Approximate values from a learned model for known or invented materials:

With ML-r2SCAN with HSE06's shift, we obtain for a-ZnO-SiO<sub>2</sub>-WO<sub>3</sub> (22 mol% SiO<sub>2</sub> and 10 mol% WO<sub>3</sub>, balance ZnO) (remark: a learned potential made the glass; this method failed a lab check) a predicted Tauc-plot optical bandgap of 3.8 eV.
With ML-r²SCAN, we obtain for a crystalline Ti<sub>3</sub>AlC<sub>4</sub>/a-HfO<sub>2</sub> stack, with 2 O/nm² at the interface (remark: a learned potential made the glass) an unrelaxed work of adhesion of 3.9 J/m^2.
With ML-r²SCAN, we obtain for a neutral missing oxygen atom (VO) in triclinic C<sub>10</sub>H<sub>7</sub>N<sub>3</sub>O (P-1, no. 2) (in the oxygen-rich limit) an E<sub>form</sub> of 2.8 eV.
Calculations on monoclinic Ba9 Cs14 Cu3 O34 Zn14 (C2, no. 5) with ML-r²SCAN yield a m<sub>h</sub>* of 14 m_0.